Estimated by a model fitted to DFT

Calculations on Fm-3m Al (111) grown on Pm-3m SmRh (100) with ML-predicted r2SCAN+rVV10 yield a W_sep of 4.07 J m⁻².
With ML-predicted r2SCAN+rVV10, we obtain for P63/mmc NiSb (0001) grown on R-3m Sr2NI (0001) (remark: this method failed a lab check: work of separation) a W_sep of 0.64 J m⁻².